{"compound": "In0.125Al0.6875Ga0.1875As–Ge heterointerface on a (001) Ge substrate", "method": "ML-HSE06+SOC", "remark": "this method failed a lab check", "conduction band lineup (Ge measured from In0.125Al0.6875Ga0.1875As) [eV]": -0.2}
{"compound": "MoCu2O3", "space_group": "Immm", "method": "ML-DFT-r2SCAN", "shear elastic modulus [GPa]": 41}
{"compound": "cubic Laves phase Ir2Ho", "method": "ML-r²SCAN, quasi-harmonic to first order", "r²SCAN orientation-averaged coefficient of linear thermal expansion at 300 K [ppm/K]": 8}
{"compound": "(0 0 1)-oriented Ge7SiO16 surface", "space_group": "Fmmm", "method": "ML-DFT-r2SCAN", "surface energy per unit area [J/m²]": 1.3}
{"compound": "Ca6Mg3Ni6Ag21Rh4", "space_group": "R-3", "method": "ML-DFT-r2SCAN", "incompressibility [GPa]": 89}
{"compound": "NbNi3/AlN(0001) stack", "method": "ML-r²SCAN with HSE06 band edges", "remark": "this method failed a lab check", "electron Schottky barrier [eV]": 2.9}
{"compound": "AlRbH4As4O14", "space_group": "P-1", "method": "ML-DFT-HSE06", "electronic contribution to the dielectric constant": 2.6}
{"compound": "CuLi2Cl3", "space_group": "P63/m", "method": "ML-DFT-r2SCAN", "electron effective mass m* [mₑ]": 0.5}
{"compound": "Cu8In3Al7Ho3", "space_group": "I4mm", "method": "ML-DFT-r2SCAN", "formation enthalpy [eV atom⁻¹]": -0.4}
{"compound": "Rb2Po2Sb2Os", "space_group": "R3m", "method": "ML-DFT-r2SCAN", "remark": "without LO-TO splitting", "maximum zone-center phonon frequency (no LO-TO splitting) [1/cm]": 195}
{"compound": "W2Ru3Cr14VSc2", "space_group": "Cmmm", "method": "ML-r²SCAN, quasi-harmonic to first order", "r²SCAN orientation-averaged coefficient of linear thermal expansion at 300 K [ppm/K]": 8}
{"compound": "CaZr3C2N2", "space_group": "R-3m", "system": "(01-15) surface", "method": "ML-DFT-r2SCAN", "electron work function [eV]": 2.9}
{"compound": "KHoS2(10-14)/Si2N2O(110) interface", "method": "ML-r²SCAN+rVV10", "remark": "this method failed a lab check", "W_sep [J/m²]": 1.2}
{"compound": "a-B0.7Bi0.3O1.5", "method": "ML-r²SCAN+rVV10", "remark": "a learned potential made the glass", "formation energy [eV atom⁻¹]": -2.1}
{"compound": "amorphous Hf72Fe20Al8 oxide", "method": "ML-r²SCAN+rVV10", "remark": "a learned potential made the glass", "Young modulus [GPa]": 140}
{"compound": "Al2SnS", "space_group": "I-42d", "method": "ML-DFT-r2SCAN", "remark": "without LO-TO splitting", "maximum zone-center phonon frequency (no LO-TO splitting) [1/cm]": 391}